## magnesium carbodiimide in P63/mmc, N-site Se
ML-DD-RSH-CAM results
remark: further charges may be stable
transition level above valence band (0/-1): 4.02 eV

## GaGe2Si4As in Pmm2, As vacancy
ML-r2SCAN with HSE06 band edges results
remark: further charges may be stable
transition level above valence band (0/-1): 0.45 eV

## Sr2Ge2Se5 in P21/c, Se-site Sb
ML-r2SCAN+rVV10 with HSE06 band edges results
remark: further charges may be stable
transition level above valence band (0/-1): 1.19 eV

## Ga5P3Se3 in Pmm2, P-site Ge
ML-r2SCAN with HSE06 band edges results
remark: further charges may be stable
transition level above valence band (0/-1): 0.20 eV

## GeSiS4 in I-4, Co on Ge's site
ML-r2SCAN with HSE06 band edges results
remark: further charges may be stable
transition level above valence band (0/-1): 1.38 eV

## ordered Ge0.3125Si0.6875 in Cm, Ge-site Al
ML-r2SCAN with HSE06 band edges results
remark: further charges may be stable
transition level above valence band (0/-1): 0.02 eV

## CdBeS2 in I-42d, S-site N
ML-r2SCAN with HSE06 band edges results
remark: further charges may be stable
transition level above valence band (0/-1): 0.70 eV

## scandium orthovanadate in I41/a, vanadium-site Cr
ML-DFT-HSE06 results
remark: further charges may be stable
transition level above valence band (0/-1): 2.42 eV

## double perovskite Sr2YSbO6, O-site N
ML-r2SCAN with HSE06 band edges results
remark: further charges may be stable
transition level above valence band (0/-1): 2.52 eV

## KZn2(BO3)Cl2 in R32, Cl vacancy
ML-r2SCAN with HSE06 band edges results
remark: further charges may be stable
transition level above valence band (0/-1): 4.70 eV

## Cs5Nd4Si4O16F in I-4, antisite O on the F sublattice
ML-r2SCAN with HSE06 band edges results
remark: further charges may be stable; 4f levels left out
transition level above valence band (0/-1): 1.82 eV

## SrSnF6 in R-3, native F interstitial
ML-DFT-HSE06 results
remark: further charges may be stable
transition level above valence band (0/-1): 2.68 eV

## ZnGa2Te4 in I-4, Fe on Zn's site
ML-DFT-HSE06 results
remark: further charges may be stable
transition level above valence band (0/-1): 1.35 eV

## MgSnTeO6 in P312, Sn-site Ga
ML-DFT-HSE06 results
remark: further charges may be stable
transition level above valence band (0/-1): 0.90 eV

## Cu2CdSiTe4 in I-42m, antisite Cu on the Cd sublattice
ML-r2SCAN+rVV10 with HSE06 band edges results
remark: further charges may be stable
transition level above valence band (0/-1): 0.01 eV

## ScSbTe3 in Pnma, Mg on Sc's site
ML-r2SCAN+rVV10 with HSE06 band edges results
remark: further charges may be stable
transition level above valence band (0/-1): 0.00 eV